Estimated by a model fitted to DFT

* Si, Ag_{Si}-Ni_{Si}: ML-hybrid DFT (HSE06) (remark: shallow levels aren't counted) transition level above valence band (0/-1) 0.58 eV
* cuprite Cu₂O, Crᵢ-Crᵢ: surrogate hybrid DFT (HSE06) binding energy (positive if they attract) (Cr_i(+1) + Cr_i(+1) → Cr_i–Cr_i(+2)) 0.34 eV
* ordered Hf₀.₅Zr₀.₅O₂ (Pc, #7), V_{Hf}-V_{Hf}, an ordered alloy: ML-hybrid DFT (HSE06) binding energy (positive if they attract) (v_Hf(0) + v_Hf(0) → v_Hf–v_Hf(0)) 1.47 eV
* HfSiO4 (I41/amd), Sn on Hf's site next to Y on Hf's site: estimated hybrid DFT (HSE06) binding energy (positive if they attract) (between neutral defects) 0.16 eV
* As1 Ga1, As_{Ga}-Ti_{Ga}: estimated hybrid DFT (HSE06) (remark: shallow levels aren't counted) transition level above valence band (+1/0) 0.85 eV
* molybdenite (MoS₂) (P6₃/mmc, #194), N_{S}-Sc_{Mo}: estimated hybrid DFT (HSE06) binding energy (positive if they attract) (N_S(0) + Sc_Mo(-1) → N_S–Sc_Mo(-1)) 0.4 eV
* rutile GeO2 (P42/mnm), Ag on Ge's site next to Be on Ge's site: ML-estimated hybrid DFT (HSE06) (remark: shallow levels aren't counted) transition level above valence band (-1/-2) 1.51 eV
* 4H-SiC, Te_{Si}-Cᵢ: ML-estimated hybrid DFT (HSE06) (remark: shallow levels aren't counted) transition level below conduction band (+1/0) 2.09 eV
* rhombohedral LaAlO3 (R-3c), S on O's site next to interstitial H: ML-predicted hybrid DFT (HSE06) (remark: shallow levels aren't counted) transition level above valence band (+7/+5) 0.37 eV
* CuAu-I ordered InGaAs2 (P-4m2), Ca on In's site next to S on As's site, an ordered alloy: ML-hybrid DFT (HSE06) binding energy (positive if they attract) (Ca_In(-1) + S_As(+1) → Ca_In–S_As(0)) 0.67 eV
* monoclinic ZrO2 (P21/c), La on Zr's site next to a vacancy of Zr: ML-predicted hybrid DFT (HSE06) binding energy (positive if they attract) (La_Zr(-1) + v_Zr(-4) → La_Zr–v_Zr(-5)) -0.16 eV
* α-Al2O3 (R-3c), Al on O's site next to interstitial Cu: estimated hybrid DFT (HSE06) (remark: shallow levels aren't counted) transition level above valence band (+1/0) 4.4 eV